* Sr2Ag2MgO2Se2 (I4/mmm), Ag migration by the interstitial mechanism, charge: 1, path: the easiest: ML-r²SCAN on a learned potential's paths migration barrier 0.0 eV
* TiN(110) contact to single-layer PbI2: ML-r²SCAN+rVV10 unrelaxed work of separation 1.6 J/m²